Formula  Space group  System  Theory  Remark  Result
Ni(111) on BP(110) (zinc blende structure)  -  -  ML-r2SCAN+rVV10  this method failed a lab check  work of separation 3.14 J/m²
Ag2SeS4  P1, #1  -  ML-r2SCANh  -  static permittivity 9.3
amorphous Sn67C20In13 oxide  -  -  ML-r2SCAN+rVV10  a learned potential made the glass  formation energy -1.80 eV/atom
LaMnF6  Pcca, #54  -  ML-r2SCAN+U  -  hole mass 6.5 m_e
rhombohedral NaInS2(10-14) deposited on cubic La2O3(110)  -  -  ML-r2SCAN+rVV10  this method failed a lab check  work of separation 0.91 J/m²
AgIn5Te8  C2  -  ML-r2SCAN+rVV10  -  hole mass 0.58 m_e
CaCuP  P63/mmc, #194  H in an interstitial position, in the growth that favours it most  ML-r2SCAN with HSE06 band edges  further charges may be stable  formation energy with Fermi level in mid gap 0.64 eV
amorphous Sb53Te30In17  -  -  ML-r2SCAN+rVV10  a learned potential made the glass  density 6.17 g/cm³
Cs4PaU3S12  Im-3m, #229  temperature: 300  ML-r2SCAN+rVV10  -  mean lattice thermal conductivity with one isotope of each element at 300 K by the Boltzmann equation in r2SCAN 2.46 W/(m K)
Ra2(CN2)F2  P-3m1, #164  -  ML-r2SCAN  -  energy of formation -2.24 eV/atom
ordered ScMg0.5Zn0.5  Fm-3m, #225  -  ML-r2SCAN  -  plasma frequency 3.57 eV
non-crystalline S77C11H8O4 (2.374 g/cc)  -  -  ML-r2SCAN+rVV10  a learned potential made the glass  Young's modulus 27.2 GPa
film of Pb(111) on rock salt-type TaN(001)  -  -  ML-r2SCAN+rVV10  this method failed a lab check  work of separation 1.30 J/m²
BaCaPd4Ga2  P-6m2  -  ML-r2SCAN  -  plasma frequency 5.27 eV
BaHfxTi1−xO3 (x = 0.5)/YInO3, strained to BaHf0.5Ti0.5O3 (001)  -  -  an ML model of a dielectric-dependent hybrid with spin–orbit coupling  this method failed a lab check  electron barrier from the first layer into the second 0.54 eV
MgTi2O2(VO4)2  P21/c, #14  -  ML-r2SCAN+U  -  mean electron mass 3.6 m_e
YScGe2O7  C2  -  ML-HSE06  -  electronic permittivity 3.28
ZrSn2(010) (Cmcm)/orthorhombic perovskite BaTiO3(100) stack  -  -  ML-r2SCAN+rVV10 with HSE06 band edges  this method failed a lab check  electron barrier 0.25 eV
Li2CdSiTe4  I-42m, #121  Li hopping between interstitial positions, ion charge: 1, path: the easiest  ML-HSE06 on a learned potential's paths  -  migration barrier 0.35 eV
Sc2GeAt2  R-3m  at 300 K  ML-r2SCAN+rVV10  -  isotopically pure lattice thermal conductivity 4.8 W/(m K)
amorphous Ti85Lu15 oxynitride with 25% N  -  -  ML-r2SCAN+rVV10  a learned potential made the glass  density 5.02 g/cm³
Ag7Al  Fm-3m, #225  -  ML-r2SCAN  -  estimated band gap 0.00 eV
LaY2AlAg4Te4Se4  C2/m, #12  F-on-Se substitution, in the growth that favours it most  ML-r2SCAN+rVV10 with HSE06 band edges  further charges may be stable  formation energy with Fermi level in mid gap 1.88 eV
AgAlGa2Se5  Cmc21, #36  -  ML-HSE06  -  estimated band gap 1.72 eV